At the ML-DFT (r2SCAN) level, La2Au3ZnGa4 (space group P-4m2) shows a Young's modulus of 100 GPa.

At the ML-DFT (r2SCAN) level, Pr₂In₃Ag₅S₁₀ (space group P2₁/c) shows a Young's modulus of 58 GPa.